{"compound": "glassy Ti69Ca31", "method": "ML-DFT-r2SCAN", "remark": "a learned potential made the glass; the modulus is about 15% above a fully relaxed glass's", "Young's modulus [GPa]": 40.5}
{"compound": "BaO-Bi2O3 glass (31.6 mol% Bi2O3, balance BaO)", "method": "ML-r2SCAN+rVV10", "remark": "a learned potential made the glass", "Young's modulus [GPa]": 33.3}